README: all listed values are machine-learned estimates of what the stated method would give and should not be cited as calculations or measurements. Some random noise has been added.

If you need the relaxed interfacial work of separation for Ta(110) deposited over 13.9 atoms/nm² of Ti on SrF2(111) (fluorite structure) (remark: not checked against measurements), surrogate r2SCAN gives 0.8 J/m².
The relaxed work of separation (cost per unit area of detaching the film, with the impurity on the more favourable face) for HfO2(111) (baddeleyite structure) coated with Ir(111), with B at a dose of 8.2e14 cm^-2 at the boundary (remark: this method failed a lab check: a work of adhesion's change between two substrates), according to surrogate r2SCAN+rVV10, is 2.3 J/m2.
Surrogate r2SCAN predicts the relaxed separation work for the interface between W(110) and orthorhombic perovskite-type YAlO3(010) containing 7.3 atoms/nm² of P (remark: not checked against measurements) to be about 0.7 J/m².
Within surrogate r2SCAN, the work of separation (relaxed, with the impurity staying on whichever surface gives the lower energy) for Pb(001)/RuSi(110) (caesium chloride structure) with H at 1.17 monolayer coverage between film and substrate (remark: not checked against measurements) comes to 0.50 J/m2.
Surrogate r2SCAN predicts the interfacial work of separation for Zr(0001) bonded to La2O3(0001) (A-type sesquioxide structure) with 1.2e15 atoms/cm² of B in between (remark: not checked against measurements) to be 1.6 J/m2.
Density functional theory with surrogate r2SCAN puts the work of adhesion (energy per area to part the interface into relaxed surfaces, leaving the impurity where the energy is lower) for the TiAl(101)/olivine-type BeAl2O4(101) interface with C at 0.56 monolayer coverage (remark: not checked against measurements) at about 1.1 J/m².
Estimated relaxed film-substrate work of separation for Ag(111) on B-ended aluminium diboride-type TaB2(0001) with H at a dose of 5.2e14 cm^-2 where the two meet (remark: not checked against measurements) (surrogate r2SCAN): 1.2 J/m2.
Surrogate r2SCAN+rVV10 predicts the relaxed separation work for a film of CoAl(110) on Al-ended aluminium diboride-type AlB2(0001) with C at a dose of 5.9e14 cm^-2 at the interface (remark: this method has passed no lab check, and failed one on pairs that react) to be 2.92 J/m².
Density functional theory with surrogate r2SCAN+rVV10 puts the separation energy per unit area (after relaxation, impurity kept on the side that minimizes the energy) for the Nb(110)-on-Zr-ended orthorhombic perovskite-type CaZrO3(010) interface carrying 1.2e15 Mn atoms per square centimetre (remark: this method failed a lab check: a work of adhesion's change between two substrates) at 2.0 J/m2.
Going by surrogate r2SCAN+rVV10, the relaxed work of separation (impurity left on the energetically preferred surface) for Au(111) on PdCoO2(01-12) (delafossite structure) with an amount of H equivalent to 1/2 ML where the two meet (remark: this method has passed no lab check, and failed one on pairs that react) should be 1.2 J/m².
